Predictions of a model fitted to DFT for materials that may not exist.

Q: What does an ML model of a dielectric-dependent hybrid + spin-orbit coupling give for BaTiO$_3$/KNb$_{0.5}$Sb$_{0.5}$O$_3$, coherently strained to (001)-oriented KTa$_{0.25}$Nb$_{0.75}$O$_3$ (remark: this method failed a lab check)?
A: The VBO (BaTiO$_3$ − KNb$_{0.5}$Sb$_{0.5}$O$_3$) is 0.6 eV.

Q: What does an ML model of a dielectric-dependent hybrid + spin-orbit coupling give for SrZrO3/LaAlO3 on K0.5Na0.5Ta0.5Nb0.5O3(001) (remark: this method failed a lab check)?
A: The VBO (SrZrO$_3$ − LaAlO$_3$) is -0.5 eV.

Task: estimate the ML model of a dielectric-dependent hybrid + spin-orbit coupling result for NaTa$_{0.75}$Sb$_{0.25}$O$_3$/K$_{0.5}$Ag$_{0.5}$Ta$_{0.5}$Sb$_{0.5}$O$_3$, coherently strained to (001)-oriented PrScO$_3$ (remark: this method failed a lab check).
Answer: VBO (NaTa$_{0.75}$Sb$_{0.25}$O$_3$ − K$_{0.5}$Ag$_{0.5}$Ta$_{0.5}$Sb$_{0.5}$O$_3$) -0.1 eV

Task: estimate the ML model of a dielectric-dependent hybrid + spin-orbit coupling result for La$_{0.5}$Y$_{0.5}$Al$_{0.5}$Sc$_{0.5}$O$_3$/KSbO$_3$, coherently strained to (001)-oriented SrTiO$_3$ (remark: this method failed a lab check).
Answer: VBO (La$_{0.5}$Y$_{0.5}$Al$_{0.5}$Sc$_{0.5}$O$_3$ − KSbO$_3$) 0.4 eV

Q: What does an ML model of a dielectric-dependent hybrid + spin-orbit coupling give for Ba0.5Ca0.5Zr0.75Sn0.25O3/Sr0.5Pb0.5SnO3 on PbZr0.75Ti0.25O3(001) (remark: this method failed a lab check)?
A: The VBO (Ba$_{0.5}$Ca$_{0.5}$Zr$_{0.75}$Sn$_{0.25}$O$_3$ − Sr$_{0.5}$Pb$_{0.5}$SnO$_3$) is -0.9 eV.

Q: What does an ML model of a dielectric-dependent hybrid + spin-orbit coupling give for SrSnO$_3$/YScO$_3$, coherently strained to (001)-oriented BaSnO$_3$ (remark: this method failed a lab check)?
A: The VBO (SrSnO$_3$ − YScO$_3$) is -0.7 eV.

Task: estimate the ML model of a dielectric-dependent hybrid + spin-orbit coupling result for PbTi0.25Ge0.75O3/KNbO3 on KTaO3(001) (remark: this method failed a lab check).
Answer: VBO (PbTi$_{0.25}$Ge$_{0.75}$O$_3$ − KNbO$_3$) 0.8 eV

Task: estimate the ML model of a dielectric-dependent hybrid + spin-orbit coupling result for KTaO$_3$/NaSbO$_3$, coherently strained to (001)-oriented BaSnO$_3$ (remark: this method failed a lab check).
Answer: VBO (KTaO$_3$ − NaSbO$_3$) 0.3 eV

Task: estimate the ML model of a dielectric-dependent hybrid + spin-orbit coupling result for PbTiO$_3$/Ba$_{0.5}$Pb$_{0.5}$ZrO$_3$, coherently strained to (001)-oriented Ca$_{0.5}$Pb$_{0.5}$TiO$_3$ (remark: this method failed a lab check).
Answer: VBO (PbTiO$_3$ − Ba$_{0.5}$Pb$_{0.5}$ZrO$_3$) 0.3 eV

Task: estimate the ML model of a dielectric-dependent hybrid + spin-orbit coupling result for the interface of SrSnO3 with BiSc0.5Al0.5O3 grown on BiInO3(001) (remark: this method failed a lab check).
Answer: VBO (SrSnO$_3$ − BiAl$_{0.5}$Sc$_{0.5}$O$_3$) -1.1 eV

Task: estimate the ML model of a dielectric-dependent hybrid + spin-orbit coupling result for CaSn$_{0.5}$Ti$_{0.5}$O$_3$/NaSbO$_3$, coherently strained to (001)-oriented K$_{0.5}$Ag$_{0.5}$TaO$_3$ (remark: this method failed a lab check).
Answer: VBO (CaSn$_{0.5}$Ti$_{0.5}$O$_3$ − NaSbO$_3$) 0.3 eV

Task: estimate the ML model of a dielectric-dependent hybrid + spin-orbit coupling result for AgNbO$_3$/KNbO$_3$, coherently strained to (001)-oriented KTa$_{0.5}$Nb$_{0.5}$O$_3$ (remark: this method failed a lab check).
Answer: VBO (AgNbO$_3$ − KNbO$_3$) 0.6 eV

Task: estimate the ML model of a dielectric-dependent hybrid + spin-orbit coupling result for CaSnO$_3$/LaAl$_{0.5}$Ga$_{0.5}$O$_3$, coherently strained to (001)-oriented PrScO$_3$ (remark: this method failed a lab check).
Answer: VBO (CaSnO$_3$ − LaAl$_{0.5}$Ga$_{0.5}$O$_3$) -0.8 eV

Task: estimate the ML model of a dielectric-dependent hybrid + spin-orbit coupling result for β-Al$_{0.75}$In$_{0.25}$GaO$_3$/β-Al$_{1.25}$In$_{0.5}$Ga$_{0.25}$O$_3$, coherently strained to (−201)-oriented β-AlGaO$_3$ (remark: this method failed a lab check).
Answer: VBO (β-Al$_{0.75}$In$_{0.25}$GaO$_3$ − β-Al$_{1.25}$In$_{0.5}$Ga$_{0.25}$O$_3$) -0.1 eV

Q: What does an ML model of a dielectric-dependent hybrid + spin-orbit coupling give for PbSnO$_3$/SrZr$_{0.75}$Hf$_{0.25}$O$_3$, coherently strained to (001)-oriented Ca$_{0.5}$Pb$_{0.5}$Zr$_{0.5}$Sn$_{0.5}$O$_3$ (remark: this method failed a lab check)?
A: The VBO (PbSnO$_3$ − SrZr$_{0.75}$Hf$_{0.25}$O$_3$) is 1.0 eV.

Task: estimate the ML model of a dielectric-dependent hybrid + spin-orbit coupling result for β-Al$_{0.75}$In$_{0.25}$GaO$_3$/β-Al$_{0.5}$In$_{0.5}$GaO$_3$, coherently strained to (010)-oriented β-Al$_{0.25}$Ga$_{1.75}$O$_3$ (remark: this method failed a lab check).
Answer: VBO (β-Al$_{0.75}$In$_{0.25}$GaO$_3$ − β-Al$_{0.5}$In$_{0.5}$GaO$_3$) -0.2 eV

Q: What does an ML model of a dielectric-dependent hybrid + spin-orbit coupling give for KTa$_{0.25}$Nb$_{0.75}$O$_3$/Sr$_{0.5}$Ca$_{0.5}$ZrO$_3$, coherently strained to (001)-oriented Ba$_{0.5}$Pb$_{0.5}$Hf$_{0.75}$Sn$_{0.25}$O$_3$ (remark: this method failed a lab check)?
A: The VBO (KTa$_{0.25}$Nb$_{0.75}$O$_3$ − Sr$_{0.5}$Ca$_{0.5}$ZrO$_3$) is 0.7 eV.

Task: estimate the ML model of a dielectric-dependent hybrid + spin-orbit coupling result for YScO$_3$/KTa$_{0.5}$Nb$_{0.5}$O$_3$, coherently strained to (001)-oriented Ba$_{0.5}$Sr$_{0.5}$Sn$_{0.25}$Ge$_{0.75}$O$_3$ (remark: this method failed a lab check).
Answer: VBO (YScO$_3$ − KTa$_{0.5}$Nb$_{0.5}$O$_3$) 0.0 eV

Task: estimate the ML model of a dielectric-dependent hybrid + spin-orbit coupling result for Ba$_{0.5}$Ca$_{0.5}$Hf$_{0.25}$Sn$_{0.75}$O$_3$/KNbO$_3$, coherently strained to (001)-oriented BaZrO$_3$ (remark: this method failed a lab check).
Answer: VBO (Ba$_{0.5}$Ca$_{0.5}$Hf$_{0.25}$Sn$_{0.75}$O$_3$ − KNbO$_3$) -0.8 eV

Q: What does an ML model of a dielectric-dependent hybrid + spin-orbit coupling give for KTa$_{0.5}$Nb$_{0.5}$O$_3$/SrZr$_{0.75}$Ti$_{0.25}$O$_3$, coherently strained to (001)-oriented LaScO$_3$ (remark: this method failed a lab check)?
A: The VBO (KTa$_{0.5}$Nb$_{0.5}$O$_3$ − SrZr$_{0.75}$Ti$_{0.25}$O$_3$) is 0.4 eV.

Q: What does an ML model of a dielectric-dependent hybrid + spin-orbit coupling give for Y$_{0.5}$Bi$_{0.5}$Sc$_{0.5}$In$_{0.5}$O$_3$/Na$_{0.5}$Ag$_{0.5}$TaO$_3$, coherently strained to (001)-oriented NaSbO$_3$ (remark: this method failed a lab check)?
A: The VBO (Y$_{0.5}$Bi$_{0.5}$Sc$_{0.5}$In$_{0.5}$O$_3$ − Na$_{0.5}$Ag$_{0.5}$TaO$_3$) is 0.5 eV.

Task: estimate the ML model of a dielectric-dependent hybrid + spin-orbit coupling result for β-Ga$_2$O$_3$/β-Al$_{1.5}$In$_{0.5}$O$_3$, coherently strained to (010)-oriented β-Al$_{0.25}$Ga$_{1.75}$O$_3$ (remark: this method failed a lab check).
Answer: VBO (β-Ga$_2$O$_3$ − β-Al$_{1.5}$In$_{0.5}$O$_3$) 0.2 eV

Q: What does an ML model of a dielectric-dependent hybrid + spin-orbit coupling give for SrZr$_{0.25}$Sn$_{0.75}$O$_3$/NaNbO$_3$, coherently strained to (001)-oriented KNbO$_3$ (remark: this method failed a lab check)?
A: The VBO (SrZr$_{0.25}$Sn$_{0.75}$O$_3$ − NaNbO$_3$) is -0.7 eV.

Q: What does an ML model of a dielectric-dependent hybrid + spin-orbit coupling give for KTa$_{0.5}$Nb$_{0.5}$O$_3$/KTa$_{0.75}$Nb$_{0.25}$O$_3$, coherently strained to (001)-oriented CaSnO$_3$ (remark: this method failed a lab check)?
A: The VBO (KTa$_{0.5}$Nb$_{0.5}$O$_3$ − KTa$_{0.75}$Nb$_{0.25}$O$_3$) is 0.1 eV.

Task: estimate the ML model of a dielectric-dependent hybrid + spin-orbit coupling result for β-Al$_{0.75}$In$_{0.25}$GaO$_3$/β-Al$_{0.5}$Ga$_{1.5}$O$_3$, coherently strained to (001)-oriented β-Al$_{0.25}$Ga$_{1.75}$O$_3$ (remark: this method failed a lab check).
Answer: VBO (β-Al$_{0.75}$In$_{0.25}$GaO$_3$ − β-Al$_{0.5}$Ga$_{1.5}$O$_3$) 0.0 eV

Q: What does an ML model of a dielectric-dependent hybrid + spin-orbit coupling give for Ca$_{0.5}$Pb$_{0.5}$Zr$_{0.75}$Hf$_{0.25}$O$_3$/CaHfO$_3$, coherently strained to (001)-oriented SrTiO$_3$ (remark: this method failed a lab check)?
A: The VBO (Ca$_{0.5}$Pb$_{0.5}$Zr$_{0.75}$Hf$_{0.25}$O$_3$ − CaHfO$_3$) is 1.5 eV.

Task: estimate the ML model of a dielectric-dependent hybrid + spin-orbit coupling result for BaZrO$_3$/SrZr$_{0.25}$Hf$_{0.75}$O$_3$, coherently strained to (001)-oriented SrSnO$_3$ (remark: this method failed a lab check).
Answer: VBO (BaZrO$_3$ − SrZr$_{0.25}$Hf$_{0.75}$O$_3$) 0.1 eV

Task: estimate the ML model of a dielectric-dependent hybrid + spin-orbit coupling result for β-Al$_{0.5}$In$_{0.25}$Ga$_{1.25}$O$_3$/β-Al$_{1.5}$Ga$_{0.5}$O$_3$, coherently strained to (−201)-oriented β-Al$_{0.25}$In$_{0.25}$Ga$_{1.5}$O$_3$ (remark: this method failed a lab check).
Answer: VBO (β-Al$_{0.5}$In$_{0.25}$Ga$_{1.25}$O$_3$ − β-Al$_{1.5}$Ga$_{0.5}$O$_3$) 0.5 eV

Q: What does an ML model of a dielectric-dependent hybrid + spin-orbit coupling give for Ca$_{0.5}$Pb$_{0.5}$Zr$_{0.75}$Sn$_{0.25}$O$_3$/La$_{0.5}$Bi$_{0.5}$ScO$_3$, coherently strained to (001)-oriented La$_{0.5}$Bi$_{0.5}$In$_{0.5}$Y$_{0.5}$O$_3$ (remark: this method failed a lab check)?
A: The VBO (Ca$_{0.5}$Pb$_{0.5}$Zr$_{0.75}$Sn$_{0.25}$O$_3$ − La$_{0.5}$Bi$_{0.5}$ScO$_3$) is 0.2 eV.

Q: What does an ML model of a dielectric-dependent hybrid + spin-orbit coupling give for NaSbO$_3$/LaScO$_3$, coherently strained to (001)-oriented NdScO$_3$ (remark: this method failed a lab check)?
A: The VBO (NaSbO$_3$ − LaScO$_3$) is -0.6 eV.

Task: estimate the ML model of a dielectric-dependent hybrid + spin-orbit coupling result for LaGaO$_3$/CaTiO$_3$, coherently strained to (001)-oriented SrSnO$_3$ (remark: this method failed a lab check).
Answer: VBO (LaGaO$_3$ − CaTiO$_3$) -0.2 eV

Task: estimate the ML model of a dielectric-dependent hybrid + spin-orbit coupling result for β-Y$_2$O$_3$/β-Al$_{0.5}$In$_{0.5}$GaO$_3$, coherently strained to (001)-oriented β-Al$_{0.75}$Ga$_{1.25}$O$_3$ (remark: this method failed a lab check).
Answer: VBO (β-Y$_2$O$_3$ − β-Al$_{0.5}$In$_{0.5}$GaO$_3$) -0.2 eV